Estimates, from a fitted model

# ML-estimated bandgap [eV]; ML-estimated volume per atom [Å³]; ML-estimated bulk modulus [GPa]; ML-estimated polycrystalline Young's modulus [GPa]
HfSb₂WO₉ | 3.4 13.53 73 127
Ag₀.₆Na₂.₄YCl₆ | 4.9 25.6 22 24.3
HoSmS₃ | 2.2 22.5 80 93
ZnIn2PbS5 | 2.2 22.7 47 58
V₃C₉S₂₂ | 2.4 24.0 10 15.3
Al₀.₉₉Cd₀.₀₄Sb₀.₉₆Te₀.₀₁ | 1.7 29.0 56 71
ordered In₁.₅Ga₀.₅S₃ | 2.5 23.4 46 54
Ga1.7Al0.3GeS | 1.6 21.9 68 87